Predictions of a model fitted to DFT for materials that may not exist (not calculations)

rhombohedral FrNa2Ag3P2 [No. 166] was studied in ML-DFT-r2SCAN, where its hole density of states mass equals 1.2 m_e.
Within ML-r2SCAN+rVV10, monoclinic Na2Pu2NpS6 [No. 12] is found to have a hole density of states mass of 8 m_e.
triclinic K5Zn2Co3F15 [No. 2] was studied in ML-r2SCAN+U, where its hole density of states mass equals 17 m_e.
Within ML-DFT-r2SCAN, monoclinic Fr3PO2(SO4)2 [No. 13] is found to have a hole density of states mass of 20 m_e.
Within ML-DFT-r2SCAN, trigonal La2ZnSnTe4S [No. 143] is found to have a hole density of states mass of 0.9 m_e.
Within ML-r2SCAN+U, tetragonal Ca2PtF6 [No. 136] is found to have a hole density of states mass of 23 m_e.
monoclinic C6H10N4O6 [No. 15] was studied in ML-r2SCAN+rVV10, where its hole density of states mass equals 14 m_e.
Within ML-r2SCAN+U, orthorhombic CrTa2O5N [No. 31] is found to have a hole density of states mass of 7 m_e.
orthorhombic Dy5ZnCrSiB6O21 [No. 62] was studied in ML-DFT-r2SCAN, where its hole density of states mass equals 10 m_e.
Within ML-r2SCAN+rVV10, Rb3HFI [P21/m] is found to have a hole density of states mass of 12 m_e.
triclinic Zn2NiAs6F36 [No. 2] was studied in ML-r2SCAN+U+rVV10, where its hole density of states mass equals 18 m_e.
triclinic KUMn2Tl4Br14 [No. 2] was studied in ML-r2SCAN+rVV10, where its hole density of states mass equals 5 m_e.
monoclinic InMg3As2Cl3 [No. 15] was studied in ML-r2SCAN+rVV10, where its hole density of states mass equals 2.2 m_e.
triclinic Nb4KrF22 [No. 1] was studied in ML-r2SCAN+rVV10, where its hole density of states mass equals 24 m_e.
Within ML-r2SCAN+U, Sr3LaCrO6 [R-3c] is found to have a hole density of states mass of 13 m_e.
Within ML-r2SCAN+U, tetragonal B9Ga7O24 [No. 84] is found to have a hole density of states mass of 9 m_e.
Ca3Ga2Sb4 [C2/c] was studied in ML-r2SCAN+rVV10, where its hole density of states mass equals 0.25 m_e.
Within ML-DFT-r2SCAN, GdAu2O4 [C2/c] is found to have a hole density of states mass of 11 m_e.
Rb4Re2IBr7Cl4 [I4/mmm] was studied in ML-r2SCAN+rVV10, where its hole density of states mass equals 3.3 m_e.
Within ML-r2SCAN+rVV10, monoclinic Hf4H6CuN8 [No. 14] is found to have a hole density of states mass of 3.7 m_e.
triclinic Al17H14CuTe3S [No. 2] was studied in ML-r2SCAN+rVV10, where its hole density of states mass equals 3.2 m_e.
TiCuMn2O6 [Cm] was studied in ML-r2SCAN+U, where its hole density of states mass equals 3.8 m_e.
monoclinic C14H15WNO2 [No. 4] was studied in ML-r2SCAN+rVV10, where its hole density of states mass equals 11 m_e.
monoclinic Na4GaSbO6 [No. 5] was studied in ML-DFT-r2SCAN, where its hole density of states mass equals 15 m_e.